Machine-learning estimates, not calculations

The V_Hf-N_i complex in baddeleyite-type HfO2 was studied in ML-HSE06 (remark: shallow levels aren't counted), where its transition level for +3/+1 relative to the VBM equals 0.93 eV.